Surrogate-model predictions for materials that may not exist (not simulated directly).

* Sc₄B₃IrRh₇ (space group I422, no. 97): ML-DFT (r2SCAN) interband contribution to ε_2 at 1.25 eV 31.1
* InTiAg₄ (space group Cmmm, no. 65): ML-DFT (r2SCAN) interband contribution to ε_2 at 1.25 eV 29.9
* Ca₁₈In₆IrAu₁₅ (space group Pnnm, no. 58): ML-DFT (r2SCAN) interband contribution to ε_2 at 1.25 eV 24.5
* Y₄GaS₃ (space group Cmmm, no. 65): ML-DFT (r2SCAN) interband contribution to ε_2 at 1.25 eV 14.9
* SrTa4Zn11Si2Pt (space group P4/mmm): ML-DFT (r2SCAN) interband contribution to ε_2 at 1.25 eV 27.8
* Mg₅Au₂In₄ (space group Pbam, no. 55): ML-DFT (r2SCAN) interband contribution to ε_2 at 1.25 eV 41.5
* ordered Ti₀.₅Zr₁.₅SnC (space group P3m1, no. 156): ML-DFT (r2SCAN) interband contribution to ε_2 at 1.25 eV 18.9
* YSr₄In₆ (space group I4̄2m, no. 121): ML-DFT (r2SCAN) interband contribution to ε_2 at 1.25 eV 29.0
* BaCu₂ (space group Fd3̄m, no. 227): ML-DFT (r2SCAN) interband contribution to ε_2 at 1.25 eV 19.9
* In2Si2Sn3 (space group C222): ML-DFT (r2SCAN) interband contribution to ε_2 at 1.25 eV 50.0
* BaCa₂La₃Ag₂ (space group P6₃/mmc, no. 194): ML-DFT (r2SCAN) interband contribution to ε_2 at 1.25 eV 28.5
* Zr₂CoAs₃ (space group R3̄m, no. 166): ML-DFT (r2SCAN) interband contribution to ε_2 at 1.25 eV 25.5